Surrogate-model predictions for possibly hypothetical materials.

| crystal | symmetry | case | theory | result |
|---|---|---|---|---|
| RbHf2Zr2N5 | #194 | (0001) surface | ML-RPBE | RPBE adsorption energy of CO -0.39 eV |
| PtTe | #166 | (11-20) surface | ML-DFT-r2SCAN | energy of hydrogen adsorption with the regularized-restored SCAN (r²SCAN) functional -0.15 eV |
| Ta2AlN | #194 | (0001) surface | an ML model of the study of adsorption in HSE06+D4 (starting from r2SCAN's structures) | HSE06-D4 adsorption energy of OH -2.21 eV |
| MgCd2ZnS4 | I-4 | (110) surface | ML-DFT-r2SCAN | energy of fluorine adsorption with the regularized-restored SCAN (r²SCAN) functional 0.46 eV |
| CsEuS2 | R-3m | (01-12) surface | ML-RPBE | RPBE adsorption energy of OH 0.71 eV |
| Mg3HfO5 | P63/mmc | (0001) surface | an ML model of the study of adsorption in HSE06 (starting from r2SCAN's structures) | HSE06-calculated fluorine adsorption energy ΔE_F 1.51 eV |
| C5H9NOS | #14 | (0 1 0) surface | ML-RPBE | Ead of Cl using RPBE 0.33 eV |
| La5Mg | #155 | (01-12) surface | ML-DFT-r2SCAN | energy of carbon adsorption with the regularized-restored SCAN (r²SCAN) functional 1.30 eV |
| Sc2B3Ni | Cmcm | (100) surface | ML-RPBE | Ead of N using RPBE -1.96 eV |
| Ca10(PO4)6S | #147 | (0001) surface | ML-BEEF-vdW, on RPBE's structures | E_ads of CO (BEEF-vdW) -0.40 eV |
| Y2TaC2 | C2/c | (110) surface | an ML model of the study of adsorption in HSE06 (starting from r2SCAN+rVV10's structures) | E_ads of CO (HSE06) -2.79 eV |
| NaTa2N3 | #160 | (0001) surface | an ML model of the study of adsorption in HSE06+D4 (starting from r2SCAN+rVV10's structures) | energy of adsorption of oxygen from D4-corrected HSE06 -0.46 eV |
| FeCo7Cu2Te2 | #156 | (01-12) surface | an ML model of the study of adsorption in HSE06+D4 (starting from r2SCAN+rVV10's structures) | energy of adsorption of sulfur from D4-corrected HSE06 -1.51 eV |
| Ir5In3 | #65 | (0 1 0) surface | ML-DFT-r2SCAN | ΔE_CO* (r2SCAN) -1.61 eV |
| Se7SnSi2 | #139 | (1 1 6) surface | ML-RPBE | Ead of O using RPBE 0.99 eV |
| ZrNb3B4 | #25 | (0 1 3) surface | ML-RPBE | RPBE adsorption energy of OH -1.59 eV |
| KIn5Sb5 | #166 | (0001) surface | ML-RPBE | Ead of N using RPBE 1.58 eV |
| Se5Si | #189 | (0001) surface | an ML model of the study of adsorption in HSE06 (starting from r2SCAN's structures) | HSE06-calculated hydrogen adsorption energy ΔE_H 0.70 eV |
| NiSiN2 | #26 | (0 1 0) surface | an ML model of the study of adsorption in HSE06 (starting from r2SCAN's structures) | E_ads of CO (HSE06) -0.88 eV |
| Ti2Zr3Ge4 | #14 | (1 0 0) surface | an ML model of the study of adsorption in HSE06+D4 (starting from r2SCAN's structures) | HSE06-D4 adsorption energy of OH -2.03 eV |
| Ti3BiN | #63 | (1 3 0) surface | an ML model of the study of adsorption in HSE06+D4 (starting from r2SCAN's structures) | energy of adsorption of sulfur from D4-corrected HSE06 -3.22 eV |
| MoAlB | C2 | (20-1) surface | an ML model of the study of adsorption in HSE06+D4 (starting from r2SCAN's structures) | energy of adsorption of sulfur from D4-corrected HSE06 -2.45 eV |
| CaIr4In2Sn4 | #121 | (1 1 0) surface | ML-RPBE | RPBE adsorption energy of CO -2.02 eV |
| Co3CuC | #221 | (2 1 1) surface | ML-DFT-r2SCAN | energy of fluorine adsorption with the regularized-restored SCAN (r²SCAN) functional -1.14 eV |
| Y2HfMgFe3Cu2 | #127 | (2 0 1) surface | ML-RPBE | Ead of O using RPBE -2.47 eV |
| Sr2Au5Sn3 | #15 | (0 0 1) surface | ML-DFT-r2SCAN | energy of oxygen adsorption with the regularized-restored SCAN (r²SCAN) functional 0.07 eV |
| Sr3CaN2 | C2/m | (201) surface | ML-RPBE | Ead of O using RPBE -1.92 eV |
| TaVC2 | #166 | (10-14) surface | ML-RPBE | Ead of O using RPBE -0.15 eV |
| Ba2In12PRhAu | R-3m | (11-20) surface | an ML model of the study of adsorption in HSE06 (starting from r2SCAN's structures) | HSE06-calculated oxygen adsorption energy ΔE_O -0.13 eV |
| AsS2 | C2 | (20-3) surface | an ML model of the study of adsorption in HSE06 (starting from r2SCAN's structures) | E_ads of OH (HSE06) 0.88 eV |
| CsRhSn | #44 | (0 3 1) surface | ML-DFT-r2SCAN | energy of hydrogen adsorption with the regularized-restored SCAN (r²SCAN) functional -0.57 eV |
| ScAu8Ga2 | #2 | (0 0 1) surface | ML-DFT-r2SCAN | energy of sulfur adsorption with the regularized-restored SCAN (r²SCAN) functional -0.82 eV |